Predictions of a model fitted to DFT for known or invented materials (not first-principles results):

ML-hybrid DFT (HSE06) gives an Y substitutional on Sb (Y(Sb)) in trirutile ZnSb₂O₆ (remark: further charges may be stable) a trap level E_t − E_v (+1/0) of 0.32 eV. ML-DFT (PBEsol) predicts that a neutral vacancy on the Sn sublattice (V(Sn)) in Ni₂SnC (space group P6₃/mmc, hexagonal) (Sn-rich limit) has an E_f of 1.19 eV. ML-r2SCAN with HSE06 band edges gives a native S interstitial (Sᵢ) in CaCuS (space group P6₃/mmc, hexagonal) (growth conditions giving the lowest defect formation energy) (remark: further charges may be stable) a defect formation energy with E_F halfway between the VBM and CBM of 2.04 eV. ML-r2SCAN+rVV10 with HSE06 band edges predicts that the HgF₂ (111) [Fm3̄m]/CsCuO (100) [Cmcm] heterojunction has a hole barrier from HgF₂ into CsCuO of -2.43 eV.